Properties predicted by machine learning for possibly hypothetical materials (not first-principles results).

Q: What does ML-r2SCAN give for LaInF6 [P21/m]?
A: The hole effective mass m$_{p}$* is 5.9 m₀.

Q: What does ML-r²SCAN+rVV10 give for C13H10O3 [P-1]?
A: The hole effective mass m$_{p}$* is 7.5 m₀.

Task: estimate the ML-r²SCAN+rVV10 result for monoclinic CH$_{5}$O$_{3}$As [No. 14].
Answer: hole effective mass m$_{p}$* 6.8 m₀

Q: What does ML-r²SCAN+rVV10 give for monoclinic C$_{11}$H$_{19}$NO [No. 4]?
A: The hole effective mass m$_{p}$* is 10.7 m₀.

Q: What does ML-r²SCAN+rVV10 give for orthorhombic Sr$_{2}$ZrSe$_{4}$ [No. 55]?
A: The hole effective mass m$_{p}$* is 0.68 m₀.

Q: What does ML-r2SCAN give for triclinic Ba$_{3}$P$_{2}$H$_{12}$Ir$_{3}$ [No. 1]?
A: The hole effective mass m$_{p}$* is 2.95 m₀.

Task: estimate the ML-r2SCAN result for LaMnSbO6 [P312].
Answer: hole effective mass m$_{p}$* 5.3 m₀

Task: estimate the ML-r2SCAN result for triclinic Mg$_{2}$CdZn$_{2}$S$_{5}$ [No. 1].
Answer: hole effective mass m$_{p}$* 1.33 m₀

Q: What does ML-r²SCAN+U give for V2Ga2MoWO14 [P-4m2]?
A: The hole effective mass m$_{p}$* is 3.17 m₀.

Task: estimate the ML-r²SCAN+rVV10 result for orthorhombic NaCdAlAs$_{2}$ [No. 36].
Answer: hole effective mass m$_{p}$* 0.53 m₀

Q: What does ML-r²SCAN+rVV10 give for orthorhombic TlSrI3 [Cmcm]?
A: The hole effective mass m$_{p}$* is 1.44 m₀.

Q: What does ML-r²SCAN+rVV10 give for C30H8F10N4 [P-1]?
A: The hole effective mass m$_{p}$* is 3.3 m₀.

Q: What does ML-r2SCAN give for monoclinic Na$_{2}$Sc$_{2}$TiTe$_{6}$ [No. 12]?
A: The hole effective mass m$_{p}$* is 0.33 m₀.

Task: estimate the ML-r2SCAN result for Sn2GeRuS4 [Cmc21].
Answer: hole effective mass m$_{p}$* 0.97 m₀

Q: What does ML-r2SCAN give for monoclinic CsRbSr$_{12}$La$_{4}$Bi$_{8}$Sb$_{6}$ [No. 5]?
A: The hole effective mass m$_{p}$* is 0.93 m₀.

Task: estimate the ML-r²SCAN+rVV10 result for Al3CoAg12C23N19 [C2/c].
Answer: hole effective mass m$_{p}$* 6.4 m₀